These calculated values have been blurred a little, so none is exact.

With approximate PBE0, the trap depth E_c − E_t (2−/1−) for a vacancy on the O sublattice (V_O) in monoclinic ZrO2 (remark: at or just beyond a band edge in HSE06) is about 0.45 eV.
Based on approximate hybrid DFT (HSE06), the binding energy of the complex for B_C^1- + N_C^0 -> (B_C-N_C)^1- (energy released on pairing) for a defect pair of substitutional N and substitutional B (N_C–B_C) in diamond (C) is estimated at 0.90 eV.
The approximate r²SCAN+rVV10 functional places the work of separation (WoS) for AlInAs2(112) [zincblende (110)] covered by Ca3WO6(10-1) at about 1.54 J/m2.
We report the approximate DFT (r2SCAN) relative energy when substituting for P in the first In0.5Ga0.5P atomic layer (main interface site = 0) for Bi_P at the In0.5Al0.5P/In0.5Ga0.5P(001) interface (1.55 × 10¹⁴ atoms per square centimeter) as about 0.1 eV.
Checked the approximate DFT (r2SCAN) E_seg per defect for a Σ = 11 (113) CSL boundary in copper with O inserted in void 1 and C in place of the loosely packed Cu atom and got about -1.06 eV.
We report the approximate hybrid DFT (HSE06) binding energy of the complex for neutral defects (energy released on pairing) for a defect pair of a vacancy on the N sublattice and a S substitutional on N (V_N–S_N) in BN (No. 216) (remark: S_N–v_N(0) can rearrange into a lower defect; S_N–v_N can rearrange into a lower defect; v_N can rearrange into a lower defect) as about 3.89 eV.
